Crystal, Method, Remark, Formation energy [eV/atom]
"amorphous Sn–Ga–W–O (19.9 at.% Sn, 7.2 at.% Ga, 5.6 at.% W and 67.3 at.% O)", ML-r2SCAN+rVV10, a learned potential made the glass, -1.9
amorphous SiN0.299 (ρ = 2.514 g/cm³), ML-r2SCAN+rVV10, a learned potential made the glass, -0.2
amorphous Sn55Al33Sb12 oxide, ML-r2SCAN+rVV10, a learned potential made the glass, -2.1
amorphous Ge28Ga22Se39Te11, ML-r2SCAN+rVV10, a learned potential made the glass, -0.3
"amorphous Al–Li–O (37 at.% Al, 5 at.% Li and 58 at.% O)", ML-r2SCAN+rVV10, a learned potential made the glass, -3.2
amorphous FeMoB (atomic ratio Fe:Mo:B = 70:14:16), ML-r2SCAN meta-GGA, a learned potential made the glass, 0.1
amorphous Sn83Zn17 oxide, ML-r2SCAN+rVV10, a learned potential made the glass, -1.7
"amorphous La–Ti–Nb–O (15.5 at.% La, 9.6 at.% Ti, 9.3 at.% Nb and 65.6 at.% O)", ML-r2SCAN+rVV10, a learned potential made the glass, -3.5
"amorphous Ta–Zn–Nb–O (16.8 at.% Ta, 11.8 at.% Zn, 5 at.% Nb and 66.4 at.% O)", ML-r2SCAN+rVV10, a learned potential made the glass, -2.7
"amorphous BaN (atomic ratio Ba:N = 58:42, ρ = 2.618 g/cm³)", ML-r2SCAN+rVV10, a learned potential made the glass, -0.7
amorphous GaSbTeSe (atomic ratio Ga:Sb:Te:Se = 5:44:28:23), ML-r2SCAN+rVV10, a learned potential made the glass, -0.1
amorphous CoFeB (atomic ratio Co:Fe:B = 71:4:25), ML-r2SCAN meta-GGA, a learned potential made the glass, 0.0
amorphous Al87Si6Ti3B4 oxide, ML-r2SCAN+rVV10, a learned potential made the glass, -3.2
amorphous In60Ti23Se11Si6 oxide, ML-r2SCAN+rVV10, a learned potential made the glass, -2.2
"amorphous Hf–Zr–Ti–O (22.3 at.% Hf, 9 at.% Zr, 2 at.% Ti and 66.7 at.% O)", ML-r2SCAN+rVV10, a learned potential made the glass, -3.7
amorphous W34Zr45Al21, ML-r2SCAN meta-GGA, a learned potential made the glass, 0.0